Estimated by a model fitted to DFT

Within ML-estimated HSE06, S on O's site next to W on Al's site in θ-Al2O3 is found to have a binding energy of the complex formed via S_O(0) + W_Al(+2) → S_O–W_Al(+2) of 0.39 eV.

A Li_i interstitial beside S on the Si site in 4H-SiC was studied in estimated HSE06 (remark: shallow levels aren't counted), where its (+1/0) level measured from the valence band maximum equals 2.89 eV.

Within ML-estimated HSE06, As replacing an O atom next to interstitial F in monoclinic HfO2 (remark: shallow levels aren't counted) is found to have a +6/+4 level, VBM-referenced of 1 eV.